## Co2MnS4 [P4122]
ML-DFT-HSE06 results
estimated band gap Eg: 0.0 eV

## PbNi7Ta16O48(1 -4 5) surface [P-1]
ML-r2SCAN+U results
surface energy γ: 1.2 J/m2

## Sc5Mn3Be6Si7 [Cm], (110) surface
ML-DFT-r2SCAN results
workfunction: 3.9 eV

## GaPO4 [P3121], zinc dopant on a gallium site (Zn_Ga)
ML-r2SCAN with HSE06 band edges results
remark: further charges may be stable
transition level ε(0/-) measured from the VBM: 2.2 eV

## C4H8AgNO4Cr2 [P21/c]
ML-r2SCAN+rVV10 results
estimated band gap Eg: 2.5 eV

## BaSr6CaBr16 [R-3m]
ML-r2SCAN+rVV10 results
estimated band gap Eg: 5.0 eV

## amorphous W–Zr–Nb–Al (45 at.% W, 28 at.% Zr, 14 at.% Nb and 13 at.% Al)
ML-DFT-r2SCAN results
remark: a learned potential made the glass
formation energy: 0.2 eV atom⁻¹

## NiAl(110) in contact with Nb2O5(110) (B-type pentoxide type)
ML-r2SCAN+rVV10 with HSE06 band edges results
Schottky barrier to the conduction band: 0.7 eV

## InGaTeSe(01-15) surface [R3m], from the bulk band edges
ML-DFT-HSE06 results
VBM depth below vacuum: 5.2 eV

## Al(001) in contact with IrSi(011) (MnP type)
ML-r2SCAN+rVV10 results
remark: this method failed a lab check
ideal work of separation: 2.7 J/m2

## amorphous AlSiYOx (Al:Si:Y = 54:23:23)
ML-DFT-r2SCAN results
remark: a learned potential made the glass
estimated band gap including tail states: 4.4 eV

## V3Tl/a-ZrO2
ML-DFT-r2SCAN results
remark: a learned potential made the glass
rigid work of separation: 1.5 J/m2

## GaN with an a-Ta0.8Tb0.2O2.3 overlayer
ML-r2SCAN with hybrid band edges results
remark: a learned potential made the glass; this method failed a lab check; 4f levels left out
conduction band offset (Ta0.8Tb0.2O2.3 relative to GaN): 1.4 eV

## monolayer phosphorene on Al(110)
ML-r2SCAN+rVV10 results
unrelaxed W_sep: 0.9 J/m2

## 4H-SiC with an a-Ti0.8Ba0.2O1.8 overlayer
ML-r2SCAN with hybrid band edges results
remark: a learned potential made the glass; this method failed a lab check
conduction band offset (Ti0.8Ba0.2O1.8 relative to 4H-SiC): -0.2 eV

## Y2ScP3 [P-3m1], single Sc ↔ Y site swap, charge: 0
ML-DFT-r2SCAN results
formation energy of a pair of neighbouring anti-site defects: 0.5 eV